Estimated by a model fitted to DFT

* Pm-3m NbO(100) on Pm-3m NiAl(110): surrogate r²SCAN+rVV10 W_sep 3.27 J m-2
* Pm(0001) [P6_3/mmc] on TiPtSn(110) [F-43m]: surrogate r²SCAN+rVV10 (remark: this method failed a lab check: work of separation) W_sep 2.91 J m-2
* Co(10-11) [P6_3/mmc] on Pt(111) [Fm-3m]: surrogate r²SCAN+rVV10 W_sep 4.7 J m-2
* Pmn21 TaIrTe4(001) on F-43m GaAs(100): surrogate r²SCAN+rVV10 (remark: this method failed a lab check: work of separation) W_sep 0.45 J m-2
* Pnma LaInO3(100) on I-42d CdSnP2(110): surrogate r²SCAN+rVV10 W_sep 1.23 J m-2
* ScGe(010) [Cmcm] on AgLaOS(001) [P4/nmm]: surrogate r²SCAN+rVV10 (remark: this method failed a lab check: work of separation) W_sep 1.59 J m-2
* V6Si5(110) [Ibam] on Ir3Si4(100) [Pnma]: surrogate r²SCAN+rVV10 W_sep 3.66 J m-2
* Sc(0001) on Ga-ended Ti2GaC(0001) (211 MAX structure): surrogate r²SCAN+rVV10 (remark: this method has passed no lab check, and failed one on pairs that react) W_sep 3.41 J m-2
* NbSe2(0001) [P6_3/mmc] on W(110) [Im-3m]: surrogate r²SCAN+rVV10 W_sep 2.05 J m-2
* CsS(101) [Immm] on CsPbBr3(110) [Pm-3m]: surrogate r²SCAN+rVV10 W_sep 0.25 J m-2
* ErAs(100) [Fm-3m] on CaZrO3(010) [Pnma]: surrogate r²SCAN+rVV10 (remark: this method failed a lab check: work of separation) W_sep 1.76 J m-2
* Be(10-10) [P6_3/mmc] on PtTe(0001) [R-3m]: surrogate r²SCAN+rVV10 W_sep 1.1 J m-2
* YSi(111) [Cmcm] on Pt(111) [Fm-3m]: surrogate r²SCAN+rVV10 W_sep 4.1 J m-2
* Im-3m Ta(110) on Imma NiFe2O4(100) [spinel (110)]: surrogate r²SCAN+rVV10 (remark: this method failed a lab check: work of separation) W_sep 3.28 J m-2
* W(111) [Im-3m] on K(110) [Im-3m]: surrogate r²SCAN+rVV10 W_sep 1.16 J m-2
* LaCuOS(001) [P4/nmm] on La4Ti3O12(10-14) [R-3]: surrogate r²SCAN+rVV10 W_sep 1.26 J m-2
* Pmmn TaNi3(001) on I-42d MgGeP2(110): surrogate r²SCAN+rVV10 (remark: this method failed a lab check: work of separation) W_sep 2.91 J m-2
* TmMg(110) [Pm-3m] on TiSe2(0001) [P-3m1]: surrogate r²SCAN+rVV10 W_sep 2.18 J m-2
* Im-3m Cr(110) on Fm-3m MgO(100): surrogate r²SCAN+rVV10 (remark: this method failed a lab check: work of separation) W_sep 0.94 J m-2
* Fm-3m Pt(110) on Pm-3m TiIr3(111): surrogate r²SCAN+rVV10 W_sep 4.42 J m-2
* P6/mmm YSi2(11-20) on Im-3m W(111): surrogate r²SCAN+rVV10 W_sep 3.54 J m-2
* CaPdF6(01-12) [R-3] on NiPS3(001) [C2/m]: surrogate r²SCAN+rVV10 W_sep 0.32 J m-2
* ZrAl3(001) [I4/mmm] on LaOBr(001) [P4/nmm]: surrogate r²SCAN+rVV10 (remark: this method failed a lab check: work of separation) W_sep 0.58 J m-2
* CaCrO4(101) [I4_1/amd] on Ba3P4(010) [Fdd2]: surrogate r²SCAN+rVV10 W_sep 0.98 J m-2